At the ML-r2SCAN+rVV10 level, SnV<sub>2</sub>I<sub>6</sub> (P-3m1, No. 164) shows a mass density of 5.2 g/cc.
At the ML-r2SCAN + SOC level, C<sub>12</sub>H<sub>13</sub>PO<sub>3</sub>RuSi (P-1, No. 2) shows a spin-splitting energy ΔE (CB) of 0 meV.
According to ML-r2SCAN, V<sub>3</sub>ScRh<sub>4</sub> (R-3m, No. 166) has a C<sub>abs</sub>/V of a small sphere in water (400–700 nm) of 10 μm²/μm³.
At the ML-r2SCAN shifted to the HSE06 gap level, LiMg<sub>2</sub>NbSiO<sub>7</sub> (Pnma, No. 62) shows an ideal solar cell efficiency for a 0.5 μm thick absorber with direct absorption only of 0 %.